CuSc (space group Cmcm) / ML-r²SCAN / ρ0λ product: 13.6 ×10⁻¹⁶ Ω m²